ML estimates.

IrSiPo(0 0 1) surface (Pbca) | ML-r2SCAN meta-GGA | ionization potential 4.8 eV
BaCa7W8O32 (P-4), (110) surface | ML-r2SCAN meta-GGA | ionization potential 7.0 eV
Sr$_{2}$As$_{3}$O$_{9}$Cl(0001) surface (P-3) | ML-r²SCAN+rVV10 | ionization potential 8.2 eV
H$_{16}$C$_{11}$SN$_{4}$O$_{5}$(1 0 2) surface (P2$_{1}$) | ML-r²SCAN+rVV10 | ionization potential 5.6 eV
MnZnO$_{3}$(1 0 2) surface (P-1) | ML-r2SCAN meta-GGA | ionization potential 6.5 eV
Mg$_{6}$Se$_{5}$S(1 0 0) surface (C2/m) | ML-r²SCAN+rVV10 | ionization potential 5.6 eV
LaFrF$_{4}$(0 4 1) surface (Cmcm) | ML-r2SCAN meta-GGA | ionization potential 7.2 eV
TiSnS3 (Pnma), (001) surface | ML-r²SCAN+rVV10 | ionization potential 5.4 eV